Machine-learning estimates, not calculations

AgMg (110) on a TiN (001) substrate | ML-r2SCAN+rVV10 (remark: this method has passed no lab check, and failed one on pairs that react) | ideal work of separation 1.2 J/m^2